monoclinic C7HClKNO4 (P21/c)
functional: ML-r²SCAN, quasi-harmonic to first order
mean linear thermal expansion at 300 K by r2SCAN: 23.2 10⁻⁶/K

melt-quenched amorphous Te0.49Y0.42Ti0.09O1.79
functional: ML-r²SCAN+rVV10
remark: a learned potential made the glass
formation energy: -2.42 eV/atom

melt-quenched amorphous Si11Ta10.7Zr9.8O68.5
functional: ML-r²SCAN with HSE06's shift
remark: a learned potential made the glass; this method failed a lab check
estimated Tauc gap: 5.09 eV

melt-quenched amorphous Te0.73Sb0.12Ge0.09Ga0.06
functional: ML-r²SCAN+D3
remark: a learned potential made the glass
estimated gap without tail states: 0.92 eV

YCuNi2 (Cmcm), (001) surface
functional: ML-r2SCAN meta-GGA
work function: 3.95 eV

CsOH (Pnma), Ba on Cs's site, in the growth that favours it most
functional: ML-r²SCAN with HSE06 band edges
remark: further charges may be stable
formation energy with Fermi level in mid gap: -0.09 eV

rhombohedral YAl4TlIn2O12 (R32)
functional: ML-r2SCAN meta-GGA
shear modulus: 93 GPa

orthorhombic Ca2PbO4 (Pmm2), Pb_Ca
functional: ML-r²SCAN with HSE06 band edges
remark: further charges may be stable
transition level above valence band (+1/0): 1.94 eV

triclinic Ni2Ga3Rh6 (P-1)
functional: ML-r2SCAN meta-GGA
formation energy: -0.34 eV/atom

C2H8Li2V8O8 (C2/c)
functional: ML-r²SCAN+rVV10
formation energy: -1.50 eV/atom

amorphous Ca57W43 oxide
functional: ML-r²SCAN+rVV10
remark: a learned potential made the glass
formation energy: -2.83 eV/atom

film of distrontium silicide (001) on copper(I) chloride (110)
functional: ML-r²SCAN+rVV10
remark: this method failed a lab check
work of separation: 1.48 J/m²